Estimates from a network trained on simulations for materials that may not exist (not first-principles results):

Crystal	Method	Remark	Result
V3Sn (100) [Pm-3n] on a CaO (100) [Fm-3m] substrate	ML-r²SCAN+rVV10 with HSE06 band edges	this method failed a lab check	barrier height ΦBn 1.41 eV
solid solution of beryllium in titanium at a temperature of 600 K	ML-r²SCAN	-	Gibbs energy of GB segregation -0.38 eV